Q: What does ML-r²SCAN give for non-crystalline Ta–Zr–W–B (37 at.% Ta, 17 at.% Zr, 17 at.% W and 29 at.% B) (remark: a learned potential made the glass; the modulus is about 15% above a fully relaxed glass's)?
A: The tensile modulus is 192 GPa.

Q: What does ML-r2SCAN+rVV10 with HSE06 band edges give for a MgBr₂ (0001)/Ag₃AsS₃ (112̄0) stack?
A: The VBM of MgBr₂ relative to Ag₃AsS₃ is -2.97 eV.

Q: What does ML-r2SCAN+rVV10 give for As1 H1 Rb1 in P2₁/m?
A: The estimated VBM–CBM gap is 1.20 eV.

Q: What does ML-r²SCAN give for crystalline W₃Ir on top of a-Al₂O₃ (remark: a learned potential made the glass; this method failed a lab check)?
A: The eWF is 4.62 eV.

Task: estimate the ML-r²SCAN result for Co1 Ir8 Pd3 Rh3 Sb1 in R3̄m.
Answer: formation energy 0.02 eV per atom

Q: What does ML-HSE06 give for Hg3 O9 W2 in P2₁/m?
A: The ε(0) is 8.1.

Task: estimate the ML-r2SCAN with HSE06 band edges result for C_O in O9 Sr3 W2 in C2/c (in the growth that favours it most) (remark: further charges may be stable).
Answer: defect formation enthalpy with the Fermi energy at midgap 2.07 eV

Task: estimate the ML-r²SCAN result for a dilute Rh impurity in copper.
Answer: enthalpy of dissolution of the solute from its elemental form 0.00 eV

Task: estimate the ML-r2SCAN+rVV10 result for two-layer Cu₂MoS₄ (remark: this method failed a lab check).
Answer: ideal work of separation 0.280 J/m^2

Task: estimate the ML-HSE06 result for a (110) slab of Ca2 Fe1 O6 Y1 in C2/m (from the bulk band edges).
Answer: valence band maximum below the vacuum level 5.06 eV

Q: What does ML-HSE06 give for F12 Sc2 Sr3 in P4/mbm?
A: The optical dielectric constant is 2.25.

Task: estimate the ML-r²SCAN result for Ba8 Hf3 O24 Zr5 in Pm3̄m.
Answer: m_e* 0.65 m0

Task: estimate the ML model of the study of a defect (r2SCAN, against HSE06's band edges) result for Hᵢ in N6 Ta3 Y1 in P2₁/m (remark: further charges may be stable).
Answer: defect formation energy (DFE) with E_F at the center of the band gap, under defect-favoring growth conditions 0.21 eV

Task: estimate the ML-r2SCAN+rVV10 with HSE06 band edges result for a BaMg₂As₂ (101̄1)/BaPdS₂ (010) stack.
Answer: VBM of BaMg₂As₂ relative to BaPdS₂ 0.74 eV

Task: estimate the ML model of a dielectric-dependent hybrid+SOC result for PbZrO₃/Pb₀.₅Ba₀.₅ZrO₃, (001) orientation, at the in-plane lattice constant of KNbO₃ (remark: this method failed a lab check).
Answer: VBM of PbZrO₃ relative to Ba₀.₅Pb₀.₅ZrO₃ 0.16 eV

Q: What does ML-r2SCAN+rVV10 give for Cr1 Pd3 Zn8 in C2/m?
A: The formation energy is -0.31 eV per atom.

Q: What does ML-r2SCAN+rVV10 give for Ti₂AlC (0001) grown on cubic SrZrO₃ (100) (remark: this method failed a lab check)?
A: The work of separation W_sep is 2.20 J/m^2.

Q: What does ML-r2SCAN+rVV10 give for Ni (111)/Ta-ended Ta₂N (0001) (remark: this method failed a lab check)?
A: The work of separation W_sep is 5.75 J/m^2.

Q: What does ML-r2SCAN+rVV10 give for Ra2LaTaO6 in C2/m (remark: without LO-TO splitting)?
A: The maximum zone-center phonon frequency (no LO-TO splitting) is 789 cm⁻¹.

Task: estimate the ML model of a dielectric-dependent hybrid+SOC result for SrHfO₃/KNb₀.₅Ta₀.₅O₃, (001) orientation, at the in-plane lattice constant of BiScO₃ (remark: this method failed a lab check).
Answer: VBM of SrHfO₃ relative to KTa₀.₅Nb₀.₅O₃ -0.44 eV

Q: What does ML-r²SCAN give for a (310) slab of Mg1 Si2 Y2 in P4/mbm?
A: The work function φ is 3.64 eV.

Task: estimate the ML-r2SCAN+rVV10 with HSE06 band edges result for a GaSb (110)/SiC₂N₄ (110) stack.
Answer: VBM of GaSb relative to SiC₂N₄ 2.53 eV

Task: estimate the ML-r²SCAN result for V_Nb⁰ in Fe3 Ir16 Nb17 Rh35 in I4̄3m (Nb-rich).
Answer: formation energy E_f 2.82 eV

Q: What does ML-r2SCAN+U+rVV10 give for Mo3 O14 V2 in R3̄m?
A: The shear modulus G is 35.3 GPa.